Co3 Si1 (P6₃/mmc), pair of Co_Si and Si_Co antisite defects, charge: 0 | ML-DFT (r2SCAN) | site-exchange energy for two neighboring atoms 0.07 eV
Ba1 Mo1 O4 (P6₃22), pair of Ba_Mo and Mo_Ba antisite defects, charge: 0 | ML-DFT (r2SCAN) | site-exchange energy for two neighboring atoms 6.53 eV
Ag1 Au2 Ba1 Cs2 F11 (P1), pair of Au_Ba and Ba_Au antisite defects, charge: 0 | ML-DFT (r2SCAN) | site-exchange energy for two neighboring atoms 2.11 eV
As1 Sn1 Te3 (P2₁/m), pair of Te_Sn and Sn_Te antisite defects, charge: 0 | ML-r2SCAN+rVV10 | site-exchange energy for two neighboring atoms 0.53 eV
Ga1 Sn1 (Pnma), pair of Sn_Ga and Ga_Sn antisite defects, charge: 0 | ML-DFT (r2SCAN) | site-exchange energy for two neighboring atoms 0.52 eV
Be1 S1 (P6₃mc), pair of Be_S and S_Be antisite defects, charge: 0 | ML-r2SCAN+rVV10 | site-exchange energy for two neighboring atoms 10.17 eV
Na2 S2 Zn1 (Ibam), pair of Na_Zn and Zn_Na antisite defects, charge: 0 | ML-DFT (r2SCAN) | site-exchange energy for two neighboring atoms 1.64 eV
C₃H₆N₈Na₂O₄ (P1̄), pair of O_H and H_O antisite defects, charge: 0 | ML-DFT (r2SCAN) | site-exchange energy for two neighboring atoms 1.33 eV
Mg2 Pd8 Te1 (Immm), pair of Pd_Mg and Mg_Pd antisite defects, charge: 0 | ML-DFT (r2SCAN) | site-exchange energy for two neighboring atoms 0.95 eV
ZrMnSb (P4/nmm), Mn and Zr on each other's sites, charge: 0 | ML-DFT (r2SCAN) | site-exchange energy for two neighboring atoms 1.74 eV
monoclinic Y₂WO₆, pair of W_Y and Y_W antisite defects, charge: 0 | ML-DFT (r2SCAN) | site-exchange energy for two neighboring atoms 2.71 eV
ordered Hf₀.₈₇₅Zr₀.₁₂₅O₂ (P1), pair of Hf_Zr and Zr_Hf antisite defects, charge: 0 | ML-DFT (r2SCAN) | site-exchange energy for two neighboring atoms -0.05 eV